Throughout this document, values are a machine-learned model's estimates of what the named functional would produce, not calculations or measurements. Some random noise has been added.

The ML-estimated HSE06 result for the defect binding energy (pair and separate parts all uncharged, positive means bound) of monolayer MoS2 containing N occupying one S site and an adsorbed Cu atom as nearest neighbours is 2.4 eV.
For a system consisting of an extra Mn atom between lattice sites immediately neighbouring one Ru atom in an interstitial position in Si (Fd-3m), the ML-estimated HSE06 neutral-pair binding energy (positive when the pair is more stable than its separate neutral parts) is 1.52 eV.
At the ML-estimated r2SCAN level, the relaxed film-substrate work of separation for an interface holding C at 6.5 atoms per nm² between Cd(0001) and rock salt-type HfC(001) (remark: not checked against measurements) is 1.41 J/m².
With exchange and correlation described by ML-estimated r2SCAN, the interfacial segregation energy (energy at the preferred interface site, taking the semiconductor interior as zero) for an interface between Ti2AlN and Si(001) containing the Mn interstitial (remark: an idealized interface) is about -2.57 eV.
The ML-estimated HSE06 functional places the defect-defect binding energy for the nearest-neighbour pair of N substituting for As and an extra Sc atom between lattice sites in BAs (F-43m) (remark: all defects neutral) at about 2.16 eV.
With the ML-estimated r2SCAN functional, the segregation energy (final minus initial energy as the dopant leaves the semiconductor interior for the best interface site) for the Gd3Si5/Si(110) heterointerface hosting substitutional Ge (remark: an idealized interface) works out to about 0.0 eV.
Applied to Ba occupying one Ge site in the first coordination shell of interstitial Zr in SiGe, ML-estimated HSE06 gives the binding energy (drop in energy from two distant neutral defects to one neutral pair) as about 2.68 eV.
We consider the W(110)/Si-ended 312 MAX-type Ti3SiC2(0001) interface after the addition of an amount of Cl equivalent to 0.58 ML (remark: this method has passed no lab check, and failed one on pairs that react), for which the ML-estimated r2SCAN+rVV10 impurity-modified work of separation is 0.72 J/m2.
For reference, the ML-estimated HSE06 binding energy (neutral pair relative to its separate neutral parts, positive if bound) for one Pt atom adsorbed on the sheet as a nearest neighbour of Mg substituting for W in monolayer WSe2 is 1.98 eV.
